crystal, functional, remark, effective work function [eV]
a-ZrO2 with a crystalline BiNi overlayer, ML-r2SCAN meta-GGA, a learned potential made the glass; this method failed a lab check, 4.32